ML-r²SCAN gives Mg3ZnInGa7Te16 [P-4] (temperature: 300) a mean κ_lat at room temperature with no phonon–isotope scattering (r2SCAN phonon BTE) of 3.21 W/(m K).